Estimates from a network trained on simulations:

We ran ML-HSE06 on Te on Hg's site in HgZnTe2 (space group I-42d) (remark: further charges may be stable) and found that its (+1/0) defect level above the top of the valence band is 0.27 eV.
When Ga on Ca's site in CaAl2Te4 (space group P4/nbm) is calculated with ML-r²SCAN+rVV10 with HSE06 band edges (remark: further charges may be stable), the (+1/0) defect level above the top of the valence band is 0.56 eV.
We ran ML-DD-RSH-CAM on the Mo self-interstitial in TaMo₃O₁₀ (space group P6₃mc) (remark: further charges may be stable) and found that its (+1/0) defect level above the top of the valence band is 2.48 eV.
We ran ML-r²SCAN with HSE06 band edges on an As vacancy defect in Sr₁₆AcGe₃Te₇As₃ (space group Immm) (remark: further charges may be stable) and found that its (+1/0) defect level above the top of the valence band is 1.12 eV.
We ran ML-DD-RSH-CAM on Al on Be's site in BeMgSi2As4 (space group I-4) (remark: further charges may be stable) and found that its (+1/0) defect level above the top of the valence band is 1.80 eV.
We ran ML-r²SCAN with HSE06 band edges on a vanadium substitutional on Rb in rubidium auride oxide (Rb₃AuO) (space group Pnma) (remark: further charges may be stable) and found that its (+1/0) defect level above the top of the valence band is 1.42 eV.
When a Tm substitutional on Mg in magnesium carbodiimide (MgCN₂) (space group P6₃/mmc) is calculated with ML-r²SCAN with HSE06 band edges (remark: further charges may be stable; 4f levels left out), the (+1/0) defect level above the top of the valence band is 3.85 eV.
We ran ML-r²SCAN with HSE06 band edges on S on the Cd site in ordered Mg₀.₂₅Cd₀.₇₅S (space group P-43m) (remark: further charges may be stable) and found that its (+1/0) defect level above the top of the valence band is 0.89 eV.
We ran ML-HSE06 on a Si vacancy defect in zinc silicon diphosphide (ZnSiP₂) (space group I-42d) (remark: further charges may be stable) and found that its (+1/0) defect level above the top of the valence band is 0.80 eV.
We ran ML-r²SCAN with HSE06 band edges on Sb on Sn's site in SrSnF6 (space group R-3) (remark: further charges may be stable) and found that its (+1/0) defect level above the top of the valence band is 5.69 eV.
When a Ga substitutional on Al in ZnAlAsSe (space group R3m) is calculated with ML-DD-RSH-CAM (remark: further charges may be stable), the (+1/0) defect level above the top of the valence band is 0.01 eV.
We ran ML-HSE06 on Mo on As's site in CuAsO4 (space group C2/m) (remark: further charges may be stable) and found that its (+1/0) defect level above the top of the valence band is 1.08 eV.
We ran ML-r²SCAN with HSE06 band edges on N on O's site in SrSc2(SeO3)4 (space group P-1) (remark: further charges may be stable) and found that its (+1/0) defect level above the top of the valence band is 1.46 eV.
We ran ML-HSE06 on a Pb substitutional on Mg in anti-bixbyite trimagnesium diphosphide (remark: further charges may be stable) and found that its (+1/0) defect level above the top of the valence band is 0.78 eV.
When a Zr substitutional on Bi in YBiO₄ (space group P2/c) is calculated with ML-r²SCAN with HSE06 band edges (remark: further charges may be stable), the (+1/0) defect level above the top of the valence band is 0.84 eV.
We ran ML-HSE06 on Tb on Cd's site in Cu2CdSiTeSe3 (space group Cm) (remark: further charges may be stable; 4f levels left out) and found that its (+1/0) defect level above the top of the valence band is 1.35 eV.